A fitted model's guesses for materials that may not exist (not first-principles results):

Crystal	Space group	System	Functional	Isotope-pure lattice thermal conductivity (LTC) [W/m-K]
SrMgNi(AsO<sub>4</sub>)<sub>2</sub>	P-1	at 300 K	ML-r²SCAN+U	2.5